Neural-network predictions for possibly hypothetical materials

According to ML-r²SCAN, Y2CoAs3Si4 [No. 115] has a 650 nm reflectance of 54.1 %.
According to ML-r²SCAN, Mo4N3 [Cmmm] has a 650 nm reflectance of 60.6 %.
According to ML-r²SCAN, La7Ni2Se2 [No. 44] has a 650 nm reflectance of 56.4 %.
At the ML-r²SCAN level, PrTi10GaAg12Pt3 [No. 194] shows a 650 nm reflectance of 59.2 %.